Source of all values: a machine-learned model estimating the named method's output, not calculations or measurements. Some random noise has been added.

The ML-estimated HSE06 functional places the interstitial-to-cluster binding energy for an interstitial Cl atom attached to a vacancy decorated with four Mg on adjacent substitutional sites in germanium (Ge) (remark: all defects neutral) at 5.54 eV.
System: a nearest-neighbor Br_Si–Sc_i pair in zinc-blende SiGe (F-43m, no. 216, chemically ordered alloy); functional: ML-estimated HSE06; binding energy (positive if they attract) (between neutral defects): 2.3 eV.
Our ML-estimated HSE06 estimate of the attachment energy (one extra neutral interstitial joining a neutral cluster, positive if bound) for a single Cl interstitial bound to a monovacancy with three Sn substituted in its first shell in diamond cubic Si (Fd-3m) is 2.5 eV.
Using ML-estimated HSE06, we find that the pairing energy for neutral pair from neutral constituents (isolated defects minus complex) for a complex of a substitutional Ba impurity at the Ge site and a substitutional P impurity at the Si site in zinc-blende SiGe (ordered alloy structure) is 2.1 eV.
Q: What is the ML-estimated HSE06 binding energy (positive if they attract) (between neutral defects) for a defect pair of a substitutional Al dopant and a substitutional Al dopant in Si? A: 0.4 eV.
Modelling a substitutional Sb impurity adjacent to a substitutional Zr impurity in germanium with ML-estimated HSE06, one finds that the association energy for neutral pair from neutral constituents (energy released on pairing) is 1.8 eV.
